{"compound": "KBa5GdMnInTe9", "space_group": "#63", "method": "ML-r2SCAN+rVV10", "effective mass (holes) [m₀]": 1.40}
{"compound": "palmierite-type Ba3P2O8", "system": "interstitial H (H_i)", "method": "ML-HSE06", "remark": "further charges may be stable", "transition level ε(+1/0) measured from the VBM [eV]": 4.54}